Machine-learning estimates, not calculations

According to ML-r2SCAN+rVV10, V3S (110) on top of NbO (100) has a work of separation of 3.24 J m-2. According to ML-r2SCAN+rVV10, TaN (10-10) (P-62m) on top of CaHBr (001) (remark: this method failed a lab check: work of separation) has a work of separation of 0.44 J m-2. At the ML-r2SCAN+rVV10 level, Bi2Ru2O7 (111) on top of BaPbO3 (110) (remark: this method failed a lab check: work of separation) shows a work of separation of 1.72 J m-2. At the ML-r2SCAN+rVV10 level, an Al (111)/SrF2 (111) stack (remark: this method failed a lab check: a work of adhesion's change between two substrates) shows a work of separation of 0.43 J m-2.